hexagonal Bi (10-10) deposited on pyrite-type PdSb2 (100) by ML-r²SCAN+rVV10 -> contact potential difference Φ(Bi) − Φ(PdSb2) -0.62 eV